Estimates, from a fitted model

# ML-estimated coefficient of thermal conductivity [W/(m K)]
Ti$_{3}$P: 5.01
Cs$_{1.25}$Rb$_{0.75}$AgBiBr$_{6}$ (space group No. 225): 0.310
NiSiO: 8.5
EuInO$_{3}$ (space group No. 62): 5.6
Nb$_{2}$S: 7.4
Ti$_{0.8}$Zr$_{0.274}$Al$_{0.463}$In$_{0.463}$: 17.4
EuAg2GeSe4: 0.56
Cd$_{0.72}$Mn$_{0.28}$Te: 1.85
Ba$_{0.4}$Sr$_{0.6}$Cl$_{2}$: 1.13
HfGaSe4: 1.53
SrYPbS$_{3}$F: 1.17
BaZnAg$_{2}$GeSe$_{5}$: 0.408
Cs4CdF6: 0.68
CuNiTe$_{2}$: 13.6
RhN: 51
Ca$_{4}$GdLa$_{3}$O$_{10}$: 1.41
TmNiN: 19.1
As$_{3}$Pt: 9.7
AgSe: 2.35
Ba4CdIn6O14: 2.35
Ca$_{6}$Cd$_{3}$In$_{3}$Sb$_{7}$P$_{2}$: 1.09
Ge3Ir: 9.0
Zn2Co12As7: 1.98
K$_{3}$LaS$_{3}$: 1.50